Machine-learning estimates, not calculations

Formula & Symmetry & Case & Functional & Association energy (positive means attraction) for Ga$_{\mathrm{Hf}}^{1-}$ + Fe$_{\mathrm{i}}^{3+}$ ⇌ (Ga$_{\mathrm{Hf}}$-Fe$_{\mathrm{i}}$)$^{2+}$ [eV] \\
\hline
HfZrO4 & Pc & Ga on Hf's site next to interstitial Fe, an ordered alloy & ML-HSE & 1.37 \\